Crystal & Functional & Remark & WF_eff [eV] \\
\hline
BeTa on amorphous ZrO2 & ML-DFT-r2SCAN & a learned potential made the glass; this method failed a lab check & 3.87 \\
largely disordered BeZn on a ZrO$_{2}$ substrate, interfacial oxygen 2 nm⁻² & ML-DFT-r2SCAN & a learned potential made the glass; this method failed a lab check & 3.68 \\